Learned estimates of DFT results for materials that may not exist

Nb3CrMo2N (Fd-3m) | ML-r2SCAN+D4 | absolute value of the spin polarization at E_F 2.0 %
Sn6InTe5 (C2/m) | ML-r2SCAN+rVV10 | position of the lowest plasmon resonance 14.8 eV